Within ML-DFT (r2SCAN), Cr8Si (I4/mmm, tetragonal) is found to have a μ0M of 0.016 T. Cs4RuO4 (C2/m, monoclinic) was studied in ML-DFT (r2SCAN), where its predicted min. direct gap equals 0.78 eV.